crystal  symmetry  functional  ρ(300 K) [μΩ-cm]
Sc2Ge2Pd5Rh5  P4/mmm  ML-r2SCAN  22.2